Estimated by a model fitted to DFT

film of CsCl-type NdZn(100) on hexagonal Ti(10-10) | ML-predicted r2SCAN+rVV10 | work of interfacial separation 3.1 J/m2
film of cubic TaN(100) on tetragonal BaS3(001) | ML-predicted r2SCAN+rVV10 (remark: this method failed a lab check: work of separation) | work of interfacial separation 1.6 J/m2
film of cubic ScAl3(110) on CsCl-type YbPd(111) | ML-predicted r2SCAN+rVV10 | work of interfacial separation 3.2 J/m2
film of α-V2C(110) on orthorhombic Co2Si(001) | ML-predicted r2SCAN+rVV10 | work of interfacial separation 5.6 J/m2